A machine-learned model estimated all of the following values to approximate the stated functional; they are not calculations or measurements. Some random noise has been added.

Note on a film of Ag(111) on InTaO4(010) with 10.0 atoms of chlorine per square nanometre at the interface (remark: this method failed a lab check: a work of adhesion's change between two substrates): relaxed separation work with estimated r2SCAN+rVV10 is about 0.47 J/m^2.
What does estimated r2SCAN give for the separation energy per unit area (after relaxation, impurity kept on the side that minimizes the energy) of Nb(110) deposited over nitrogen impurities at 8.9e14 cm⁻² on LaOCl(001) (remark: not checked against measurements)? 0.3 J/m^2.
The estimated r2SCAN+rVV10 functional places the relaxed work of adhesion for ZnO(10-10) covered first with a sheet density of 9.5e14 sulfur atoms per cm² and then with Pd(001) (remark: this method failed a lab check: a work of adhesion's change between two substrates) at about 0.9 J/m^2.
Estimated r2SCAN+rVV10 puts the impurity-modified work of separation for the Ga(010)/Nb2O5(111) boundary decorated with 7.9 atoms of carbon per square nanometre (remark: this method failed a lab check: a work of adhesion's change between two substrates) at 0.7 J/m^2.
For Ru(0001) on LiTaO3(10-10) with carbon at 11.4 atoms per nm² where the two meet (remark: this method failed a lab check: a work of adhesion's change between two substrates), the work of adhesion (energy per area to part the interface into relaxed surfaces, leaving the impurity where the energy is lower) at the estimated r2SCAN+rVV10 level of theory is 1.6 J/m^2.
Here the work of separation after relaxation for the TiAl(101)/NiSi2(111) interface after the addition of carbon at a coverage of 1/4 ML (remark: not checked against measurements) is given by estimated r2SCAN as about 2.54 J/m^2.
